Q: What does ML-r²SCAN give for AuMoNb$_2$ (P4/mmm)?
A: The ρλ product along the best axis is 9 ×10⁻¹⁶ Ω m².

Q: What does ML-r²SCAN give for Cu$_4$In$_3$Co (C2/m)?
A: The ρλ product along the best axis is 12 ×10⁻¹⁶ Ω m².

Q: What does ML-r²SCAN give for Ru$_5$Ba$_2$P (I4mm)?
A: The ρλ product along the best axis is 16 ×10⁻¹⁶ Ω m².

Task: estimate the ML-r²SCAN result for PtPdZn (Cmmm).
Answer: ρλ product along the best axis 8 ×10⁻¹⁶ Ω m²

Q: What does ML-r²SCAN give for GaIn$_2$Y$_2$ (P$\bar{3}$m1)?
A: The ρλ product along the best axis is 15 ×10⁻¹⁶ Ω m².

Q: What does ML-r²SCAN give for AlPt$_9$Ti$_2$ (P4/mmm)?
A: The ρλ product along the best axis is 22 ×10⁻¹⁶ Ω m².

Task: estimate the ML-r²SCAN result for ZnGdGe$_2$ (P4/nmm).
Answer: ρλ product along the best axis 15 ×10⁻¹⁶ Ω m²

Task: estimate the ML-r²SCAN result for Co$_4$LiGe$_6$ (I$\bar{4}$2m).
Answer: ρλ product along the best axis 22 ×10⁻¹⁶ Ω m²

Task: estimate the ML-r2SCAN+U result for ZnMn$_8$La$_4$Ba$_3$O$_{24}$ (P2$_1$/m).
Answer: ρλ product along the best axis 38 ×10⁻¹⁶ Ω m²

Q: What does ML-r²SCAN give for GaMn$_4$Rh$_5$ (P4/mmm)?
A: The ρλ product along the best axis is 11 ×10⁻¹⁶ Ω m².

Task: estimate the ML-r²SCAN result for Nb$_3$SrBa$_4$O$_{12}$ (C2/m).
Answer: ρλ product along the best axis 51 ×10⁻¹⁶ Ω m²

Q: What does ML-r²SCAN give for Co$_4$ZnGe$_6$ (I$\bar{4}$2m)?
A: The ρλ product along the best axis is 19 ×10⁻¹⁶ Ω m².

Q: What does ML-r²SCAN give for Ba4SrZn (P4/mmm)?
A: The ρλ product along the best axis is 32 ×10⁻¹⁶ Ω m².

Task: estimate the ML-r²SCAN result for Pt$_2$TiSc (I4/mmm).
Answer: ρλ product along the best axis 9 ×10⁻¹⁶ Ω m²

Task: estimate the ML-r²SCAN result for InIr$_3$Nb$_2$ (P4/mmm).
Answer: ρλ product along the best axis 8 ×10⁻¹⁶ Ω m²

Task: estimate the ML-r²SCAN result for CoSiSbIr$_5$Ru (P4/mmm).
Answer: ρλ product along the best axis 12 ×10⁻¹⁶ Ω m²

Q: What does ML-r²SCAN give for Ba$_4$Te$_3$In (Pmm2)?
A: The ρλ product along the best axis is 69 ×10⁻¹⁶ Ω m².

Task: estimate the ML-r2SCAN+U result for RhAg$_3$Cl$_2$F$_6$ (C2/m).
Answer: ρλ product along the best axis 46 ×10⁻¹⁶ Ω m²

Q: What does ML-r²SCAN give for In$_8$Sr$_3$ (C2/m)?
A: The ρλ product along the best axis is 21 ×10⁻¹⁶ Ω m².

Q: What does ML-r²SCAN give for Ir$_3$Co$_3$Ti$_2$ (Pmmm)?
A: The ρλ product along the best axis is 10 ×10⁻¹⁶ Ω m².

Task: estimate the ML-r²SCAN result for Mn$_6$YAs$_4$ (P$\bar{6}$m2).
Answer: ρλ product along the best axis 25 ×10⁻¹⁶ Ω m²

Task: estimate the ML-r²SCAN result for ZrMo7 (P4/mmm).
Answer: ρλ product along the best axis 8 ×10⁻¹⁶ Ω m²

Task: estimate the ML-r²SCAN result for Sn$_6$BaSr (P4/mmm).
Answer: ρλ product along the best axis 20 ×10⁻¹⁶ Ω m²

Q: What does ML-r²SCAN give for SrAcMg8Al10 (P4/mmm)?
A: The ρλ product along the best axis is 14 ×10⁻¹⁶ Ω m².

Task: estimate the ML-r²SCAN result for Al$_2$Y$_6$Ge (P$\bar{6}$2m).
Answer: ρλ product along the best axis 17 ×10⁻¹⁶ Ω m²

Q: What does ML-r²SCAN give for Al$_{14}$Rh (P4$_2$/mnm)?
A: The ρλ product along the best axis is 10 ×10⁻¹⁶ Ω m².

Task: estimate the ML-r²SCAN result for GaWTa (Pnma).
Answer: ρλ product along the best axis 17 ×10⁻¹⁶ Ω m²

Task: estimate the ML-r²SCAN result for Zn$_6$PtTi$_5$ (P$\bar{6}$).
Answer: ρλ product along the best axis 17 ×10⁻¹⁶ Ω m²

Q: What does ML-r²SCAN give for Hf5Sc8Mn12Nb5 (P2)?
A: The ρλ product along the best axis is 30 ×10⁻¹⁶ Ω m².

Task: estimate the ML-r²SCAN result for ZnPd$_{23}$Sb$_{12}$Te$_{12}$ (P$\bar{4}$m2).
Answer: ρλ product along the best axis 16 ×10⁻¹⁶ Ω m²

Q: What does ML-r²SCAN give for Pd$_3$NiMg$_4$ (P4/mmm)?
A: The ρλ product along the best axis is 10 ×10⁻¹⁶ Ω m².

Q: What does ML-r²SCAN give for AlMgLa$_3$ (Cmcm)?
A: The ρλ product along the best axis is 24 ×10⁻¹⁶ Ω m².